ML estimates for known or invented materials.

With ML-DD-RSH-CAM, we obtain for a H-for-O substitution (H_O) in Ge(SeO₃)₂ (#14) (remark: further charges may be stable) a trap level E_t − E_v (0/+1) of 3.97 eV.

With an ML model of a dielectric-dependent hybrid + SOC, we obtain for the LaIn₀.₂₅Lu₀.₇₅O₃/KTaO₃ interface on Ca₀.₅Pb₀.₅HfO₃(001) (remark: this method failed a lab check) a conduction band step from LaIn₀.₂₅Lu₀.₇₅O₃ to KTaO₃ of -2.80 eV.

With ML-r²SCAN, we obtain for the (110) facet of Sr₄P₃ (#220) an E_vac − E_F of 2.77 eV.

Calculations on Li₃In₇Ge₆N₁₆ (#173) with ML-r²SCAN yield a shear modulus of 67 GPa.

Calculations on a P6₃/mmc Mg(101̄1)/F4̄3m ScNiBi(110) junction with ML-r2SCAN+rVV10 (remark: this method failed a lab check) yield a work of separation per unit area of 1.61 J m⁻².

With ML-r²SCAN, we obtain for SrZn₉Ge₄ (#140) a ρ(300 K) of 36.3 uOhm cm.

With ML-r²SCAN, we obtain for the (101̄1) facet of PaNb₃O₆ (#148) an E_vac − E_VBM of 3.86 eV.

With ML-r²SCAN, we obtain for Er2MnInN (P4/mmm) a bulk modulus K of 100 GPa.

With ML-r2SCAN+rVV10 with HSE06 band edges, we obtain for R-3m Cs2O(0001) on R-3c Ga2O3(01-12) a valence band step from Ga₂O₃ to Cs₂O of 4.04 eV.

Calculations on the (201) facet of Na₄ZnTeO₆ (#5) (from the bulk band edges) with ML-HSE yield an E_vac − E_VBM of 5.78 eV.

Calculations on amorphous Ge38Ta29Si19La14 oxide with ML-HSE (remark: a learned potential made the glass) yield a predicted electronic band gap taking tail states into account of 5.08 eV.

With ML-r2SCAN+rVV10 with HSE06 band edges, we obtain for a N-for-Te substitution (N_Te) in sphalerite zinc telluride (remark: further charges may be stable) a trap level E_t − E_v (-1/0) of 0.07 eV.

Calculations on the (114) facet of BaSr₃V₂Ni (#107) with ML-r²SCAN yield an E_vac − E_F of 2.58 eV.

Calculations on a neutral missing Nb atom (v_Nb) in Nb₂(TaO₄)₃ (#15) (under niobium-rich conditions) with ML-r²SCAN yield an energy of formation of 2.89 eV.

With ML-r2SCAN+rVV10, we obtain for a Fd3̄m Gd₂Sn₂O₇(110)/Fm3̄m PbTe(100) junction (remark: this method failed a lab check) a work of separation per unit area of 0.49 J m⁻².

Calculations on a bilayer of WSSe with ML-r2SCAN+rVV10 (remark: this method failed a lab check) yield a separation energy per unit area of 0.353 J m⁻².